# Machine-learning estimates (not simulated directly)

## amorphous 87.6SiO₂·12.4La₂O₃
ML-r²SCAN results
remark: a learned potential made the glass
predicted gap with tail states: 4.52 eV

## amorphous 87.7SiO₂·3.7Al₂O₃·3.2La₂O₃·5.3MgO
ML-r²SCAN results
remark: a learned potential made the glass
predicted gap with tail states: 4.51 eV